Surrogate-model predictions

Q: What does estimated HSE06 give for the O_Ga-Si_In complex in InGaZnO4 (space group P2/m) (an ordered alloy)?
A: The binding energy at E_F = the conduction band's bottom is 0.77 eV.

Task: estimate the ML-HSE06 result for the La_Hf substitutional defect paired with In substituting for Hf at nearest-neighbour distance in monoclinic HfO2.
Answer: reaction energy gain for In_Hf(-1) + La_Hf(-1) → In_Hf–La_Hf(-2) -0.06 eV

Q: What does ML-predicted HSE06 give for the 1NN complex of Ba occupying one Sn site with a vacancy left by a missing Sn atom in rutile SnO2?
A: The binding energy at E_F = the conduction band's bottom is -0.23 eV.

Task: estimate the ML-HSE06 result for Ru interstitial in charge state +2 in Si (space group Fd-3m) (diamond-cubic).
Answer: energy barrier for diffusion (excluding formation) 1.44 eV

Task: estimate the estimated HSE06 result for a Ta_Ga substitution paired with an extra, interstitial chromium atom in zinc-blende GaAs.
Answer: binding energy of the complex formed via Ta_Ga(0) + Cr_i(0) → Ta_Ga–Cr_i(0) 0.63 eV

Q: What does estimated HSE06 give for the Sr_Al-Ti_Al complex in α-Al2O3 (remark: shallow levels aren't counted)?
A: The transition level below conduction band (-1/-2) is 1.39 eV.

Q: What does ML-estimated HSE06 give for Si on N's site next to Sn on Ga's site in wurtzite GaN (space group P63mc)?
A: The neutral binding energy is 2.61 eV.

Q: What does ML-HSE06 give for a nearest-neighbor pair of a sodium interstitial and a Si_O substitution in sinoite (Si2N2O) (remark: shallow levels aren't counted)?
A: The ε(+1/0) − E_V is 2.39 eV.

Q: What does surrogate HSE06 give for a nearest-neighbor pair of Nb replacing a Si atom and an In_Hf substitution in hafnon, HfSiO4?
A: The binding energy when E_F lies at mid-gap is 0.54 eV.

Q: What does ML-estimated HSE06 give for the nearest-neighbour pair of F at an interstitial site and the Mn interstitial in 4H-SiC?
A: The binding energy of the -1 complex is 0.57 eV.

Task: estimate the ML-HSE06 result for the Cd_Zr-O_i complex in HfZrO4 (space group Pc) (an ordered alloy).
Answer: equilibrium binding energy at the conduction band's bottom -0.12 eV

Task: estimate the surrogate HSE06 result for the nearest-neighbour configuration of one Zn atom in place of a host Ge atom and the Fe_i defect in diamond-cubic Ge (space group Fd-3m) (remark: shallow levels aren't counted).
Answer: E(0/-1) − E_VBM 0.21 eV

Task: estimate the surrogate HSE06 result for Fe substituting for La next to Ti at a La site in A-type La2O3.
Answer: binding energy of the +2 complex 0.27 eV

Task: estimate the ML-HSE06 result for C on N's site next to Sn on Si's site in beta-Si3N4 (space group P63/m) (remark: shallow levels aren't counted).
Answer: transition level above valence band (+1/0) 1.29 eV

Q: What does ML-estimated HSE06 give for N on O's site next to interstitial Fe in baddeleyite (ZrO2)?
A: The binding energy (positive if they attract) (N_O(-1) + Fe_i(+1) → N_O–Fe_i(0)) is 0.51 eV.

Task: estimate the surrogate HSE06 result for I substituting for N and substitutional Zr on the Al site on neighbouring sites in wurtzite AlN.
Answer: binding energy at E_F = mid-gap -0.97 eV

Q: What does surrogate r2SCAN give for the +1 state of diffusing Re interstitials in WSe2 (space group P63/mmc) (bulk 2H)?
A: The hopping barrier for long-range diffusion is 1.52 eV.

Q: What does estimated r2SCAN give for the -2 state of Si_Zn–V_Zn pair in wurtzite ZnO?
A: The activation energy for migration is 1.81 eV.

Task: estimate the ML-HSE06 result for the Li_Ti-Mn_Ti complex in anatase TiO2.
Answer: binding energy of the complex formed via Li_Ti(+1) + Mn_Ti(+2) → Li_Ti–Mn_Ti(+3) 0.18 eV

Task: estimate the ML-HSE06 result for the N_C-K_i complex in C (space group Fd-3m) (remark: shallow levels aren't counted).
Answer: ε(+2/+1) referenced to the valence band edge 1.53 eV

Task: estimate the ML-estimated r2SCAN result for mobile interstitial Cu carrying total charge +2 in MgO (rock-salt).
Answer: rate-limiting migration barrier 0.86 eV

Task: estimate the ML-estimated HSE06 result for an interstitial C atom and substitutional B on the Ga site side by side in beta-Ga2O3 (space group C2/m).
Answer: binding energy (positive if they attract) (B_Ga(+1) + C_i(+2) → B_Ga–C_i(+3)) 1.32 eV

Task: estimate the estimated HSE06 result for As on Ca's site next to Be on Ca's site in CaF2 (space group Fm-3m) (remark: shallow levels aren't counted).
Answer: +1/-1 ionization level above the VBM 5.58 eV

Task: estimate the ML-HSE06 result for a complex of substitutional P on the O sublattice and Zr on the Si site in α-quartz SiO2.
Answer: binding energy (positive if they attract) (between neutral defects) 0.33 eV

Task: estimate the ML-estimated HSE06 result for C occupying one P site as a nearest neighbour of one C atom in place of a host In atom in zinc-blende InP.
Answer: binding energy (positive if they attract) (C_In(+1) + C_P(-1) → C_In–C_P(0)) 0.75 eV

Task: estimate the ML-estimated HSE06 result for the Cu_Ge-Ge_i complex in quartz-type GeO2.
Answer: binding energy for all-neutral constituents 7.76 eV

Q: What does surrogate HSE06 give for the Al_Cd-N_i complex in zinc-blende CdTe?
A: The binding energy evaluated at the valence band's top is 0.01 eV.

Task: estimate the estimated HSE06 result for F on the N site beside C replacing a N atom in c-BN.
Answer: binding energy (positive if they attract) (C_N(-1) + F_N(+2) → C_N–F_N(+1)) 1.95 eV

Q: What does estimated HSE06 give for the nearest-neighbour pair of the Ca-on-In substitution and a single Al atom replacing In in bixbyite In2O3 (remark: shallow levels aren't counted)?
A: The position of the +2/+1 level above the VBM is 0.13 eV.

Q: What does surrogate HSE06 give for a single O vacancy next to Ge occupying one Cu site in cuprite Cu2O?
A: The stabilization energy of the pair in Ge_Cu(-1) + v_O(0) → Ge_Cu–v_O(-1) is 0.55 eV.